Calculated results with some random noise added

HfO2 (Pca21), F on O's site next to Sc on Hf's site by approximate HSE06 hybrid DFT → complex binding energy (isolated defects minus complex) for Fermi energy at the conduction band edge 0.44 eV
4H-SiC (P63mc), C on Si's site next to Cl on C's site by approximate HSE06 hybrid DFT (remark: C_Si–Cl_C can rearrange into a lower defect) → (+1/0) defect level below the bottom of the conduction band 0.88 eV